These calculated values have been blurred a little, so none is exact

{"compound": "quartz (SiO2)", "space_group": "P3_221", "system": "fluorine interstitial complexed with a carbon dopant on an oxygen site", "method": "approximate DFT-HSE06", "remark": "C_O–F_i can rearrange into a lower defect; F_i can rearrange into a lower defect", "pairing energy (isolated defects minus complex) for neutral pair from neutral constituents [eV]": 4.38}
{"compound": "sapphire (Al2O3)", "system": "zinc dopant on an aluminum site complexed with a lanthanum dopant on an aluminum site", "method": "approximate DFT-HSE06", "pairing energy (isolated defects minus complex) for La_Al (q = 0) + Zn_Al (q = -1) -> (La_Al–Zn_Al) (q = -1) [eV]": 0.1}